Estimates for ideal, clean interfaces

When tetragonal Ti4O5(001)/hexagonal Zn(0001) is calculated with ML-predicted r²SCAN+rVV10, the work per unit area to separate the interface into two free surfaces is 1.33 J m⁻².

We ran ML-predicted r²SCAN+rVV10 on tetragonal BaCu2O2(100)/rhombohedral MgPSe3(0001) and found that its work per unit area to separate the interface into two free surfaces is 0.6 J m⁻².